1. Sr3Mn2NiBiN2 (I4/mmm): ML-r2SCAN+rVV10 solar absorptivity of the opaque material 61.9 %
2. Pd5InAl2 (Cmmm): ML-r²SCAN solar absorptivity of the opaque material 35.6 %